ML-r2SCAN+rVV10 with HSE06 band edges predicts that a Se-on-As antisite defect in CdTlAsSe$_{3}$ (space group Pmn2$_{1}$) (remark: further charges may be stable) has a transition level above valence band (+1/0) of 0.70 eV.